Machine-learning estimates, not calculations

{"compound": "InGaZnO4", "system": "Mn on interstitial sites in charge state 0, ordered crystalline", "method": "estimated r2SCAN", "migration barrier [eV]": 0.38}
{"compound": "4H-SiC", "space_group": "P63mc", "system": "substitutional N on the Si site directly beside a single Cl atom replacing C", "method": "ML-HSE06", "remark": "shallow levels aren't counted", "+2/+1 level, VBM-referenced [eV]": 2.19}
{"compound": "β-Ga2O3", "system": "Be_Ga substitutional defect next to the F_i defect", "method": "ML-HSE06", "neutral-state association energy [eV]": 0.99}
{"compound": "α-GaN", "system": "substitutional F on the N site adjacent to substitutional Y on the Ga site", "method": "surrogate HSE06", "energy released by the reaction F_N(+2) + Y_Ga(0) → F_N–Y_Ga(+2) [eV]": 0.51}
{"compound": "o-HfO2", "space_group": "Pca21", "system": "F_O-N_i pair", "method": "ML-HSE06", "remark": "shallow levels aren't counted", "+2/0 thermodynamic level (from VBM) [eV]": 2.32}
{"compound": "diamond", "system": "Al substituting for C and interstitial N side by side", "method": "ML-estimated HSE06", "energy lowering upon pairing, Al_C(-1) + N_i(0) → Al_C–N_i(-1) [eV]": 0.69}
{"compound": "BN", "space_group": "P63/mmc", "system": "Pt migration by the interstitial mechanism, hexagonal, charge +2", "method": "ML-predicted r2SCAN", "long-range migration barrier [eV]": 0.61}
{"compound": "α-Al2O3", "system": "one Na atom in an interstitial position and interstitial F side by side", "method": "ML-estimated HSE06", "pair binding energy (F_i(+1) + Na_i(+1) → F_i–Na_i(+2)) [eV]": -0.02}
{"compound": "Si-I", "system": "Cl_i-Mn_i complex", "method": "estimated HSE06", "binding energy evaluated at mid-gap [eV]": 0.6}
{"compound": "hexagonal La2O3", "system": "Si_La-Ti_La complex", "method": "estimated HSE06", "remark": "shallow levels aren't counted", "thermodynamic charge transition level (+2/+1) from the valence band [eV]": 3.89}
{"compound": "cubic Y2O3", "space_group": "Ia-3", "system": "V_Y-C_i pair", "method": "ML-predicted HSE06", "remark": "shallow levels aren't counted", "+3/+2 thermodynamic level (from VBM) [eV]": 0.8}
{"compound": "monoclinic ZrO2", "system": "Ba_Zr-K_i pair", "method": "ML-predicted HSE06", "remark": "shallow levels aren't counted", "thermodynamic charge transition level (+1/-1) from the valence band [eV]": 1.45}
{"compound": "HfSiO4", "space_group": "I41/amd", "system": "Fe replacing a Si atom paired with a Hf atom at an interstitial site", "method": "ML-predicted HSE06", "fixed-charge binding energy for Fe_Si(-2) + Hf_i(-1) → Fe_Si–Hf_i(-3) [eV]": 1.36}
{"compound": "zinc-blende GaAs", "system": "extra, interstitial hydrogen atom beside titanium in place of one gallium atom", "method": "surrogate HSE06", "stabilization energy of the pair in Ti_Ga(0) + H_i(-1) → Ti_Ga–H_i(-1) [eV]": 0.45}
{"compound": "CaF2", "space_group": "Fm-3m", "system": "complex of interstitial H and Re at a site normally held by Ca at nearest-neighbour separation", "method": "ML-predicted HSE06", "remark": "shallow levels aren't counted", "transition level above valence band (0/-1) [eV]": 7.52}
{"compound": "bulk 2H-MoS2", "system": "Ga on the Mo sublattice as a nearest neighbour of Al occupying one Mo site", "method": "ML-estimated HSE06", "remark": "shallow levels aren't counted", "-3/-4 level relative to the VBM [eV]": 1.32}
{"compound": "bulk 2H-WSe2", "system": "1NN complex of Mn on the W sublattice with one N atom in an interstitial position", "method": "ML-estimated HSE06", "remark": "shallow levels aren't counted", "+1/0 thermodynamic level below the CBM [eV]": 0.92}
{"compound": "HfZrO4", "space_group": "Pc", "system": "substitutional C on the O site next to Ca occupying one Hf site, an ordered alloy", "method": "surrogate HSE06", "remark": "shallow levels aren't counted", "0/-1 level relative to the VBM [eV]": 3.51}
{"compound": "ZrSiO4", "space_group": "I41/amd", "system": "Cu on Si's site next to interstitial vanadium (V, which isn't a vacancy)", "method": "ML-estimated DFT-HSE06", "complex binding energy (positive if bound) for Cu_Si⁻² + vanadiumᵢ⁺² -> (Cu_Si–vanadiumᵢ)⁰ [eV]": 3.34}
{"compound": "α-quartz GeO2", "system": "interstitial H next to substitutional S on the O site", "method": "ML-predicted HSE06", "pair binding energy for a Fermi level at the conduction band's bottom [eV]": 0.6}
{"compound": "wurtzite AlN", "system": "substitutional Te on the N sublattice diffusing with a N vacancy in charge state +4", "method": "ML-predicted HSE06", "kinetic barrier to long-range diffusion [eV]": 3.53}
{"compound": "YOF", "space_group": "R-3m", "system": "interstitial S in the 0 charge state, rhombohedral", "method": "ML-estimated r2SCAN", "long-range migration barrier [eV]": 1.06}
{"compound": "α-SnO", "space_group": "P4/nmm", "system": "one Ba atom in place of a host Sn atom immediately neighbouring one K atom in place of a host Sn atom", "method": "surrogate HSE06", "remark": "shallow levels aren't counted", "0/-1 ionization level above the VBM [eV]": 0.26}
{"compound": "SiGe", "space_group": "F-43m, cubic", "system": "interstitial vanadium diffusion, ordered zinc-blende, q=+2", "method": "estimated HSE06", "migration barrier [eV]": 1.47}